Rough figures, taken from calculations and perturbed at random.

With approximate r²SCAN+rVV10 with HSE06 band edges, the ΔEc (film relative to the substrate) for the Ag₃PS₄(010)/La₃TaO₇(110) heterointerface is -1.83 eV.
Note that the approximate r²SCAN+rVV10 with HSE06 band edges ΔEc (film relative to the substrate) for P-43m Cu3NbS4(100) on P42/nmc Zn3P2(001) is about -0.52 eV.
The short answer is that the approximate r²SCAN+rVV10 with HSE06 band edges ΔEc (film relative to the substrate) for the YF₃(010)/SrS(100) heterointerface is about 1.3 eV.
What does approximate r²SCAN+rVV10 with HSE06 band edges give for the ΔEc (film relative to the substrate) of the tetragonal PbTiO₃(210)/Li₃NbO₄(100) heterointerface? about -0.76 eV.
Based on approximate r²SCAN+rVV10 with HSE06 band edges, the ΔEc (film relative to the substrate) for the SrBi₂Ta₂O₉(100)/Bi₂TeO₆(010) heterointerface is estimated at 0.5 eV.
The approximate r²SCAN+rVV10 with HSE06 band edges ΔEc (film relative to the substrate) for the TiO₂(100) (P4₂/mnm)/CrN(100) heterointerface is about 0.00 eV.
Approximate r²SCAN+rVV10 with HSE06 band edges ΔEc (film relative to the substrate) for the Be₂C(111)/PrAlO₃(10-11) heterointerface (remark: 4f levels left out): about 0.96 eV.
The approximate r²SCAN+rVV10 with HSE06 band edges result for the ΔEc (film relative to the substrate) of R-3m Bi2Te2S(0001) on R-3m Bi2Se3(0001) is 0.47 eV.
Applied to the MgB₉N(10-11)/BaO₂(110) heterointerface, approximate r²SCAN+rVV10 with HSE06 band edges gives the ΔEc (film relative to the substrate) as -0.3 eV.
If approximate r²SCAN+rVV10 with HSE06 band edges is used for the Cs₂PtC₂(10-10)/CuGaSe₂(103) heterointerface, the resulting ΔEc (film relative to the substrate) is about 0.94 eV.
Result for the Gd₃BiO₃(20-1)/CaF₂(111) heterointerface (remark: 4f levels left out), approximate r²SCAN+rVV10 with HSE06 band edges level, ΔEc (film relative to the substrate): -0.68 eV.
In this work, the ΔEc (film relative to the substrate) for the Te₂SO₇(010)/BAs(110) heterointerface at the approximate r²SCAN+rVV10 with HSE06 band edges level is 1.14 eV.
Evaluating the ΔEc (film relative to the substrate) for the LaBO₃(011)/ZrSiO₄(110) heterointerface with approximate r²SCAN+rVV10 with HSE06 band edges gives 1.65 eV.
The approximate r²SCAN+rVV10 with HSE06 band edges prediction for the ΔEc (film relative to the substrate) of the CuBS₂(103)/SrCaSn(001) heterointerface is 0.59 eV.
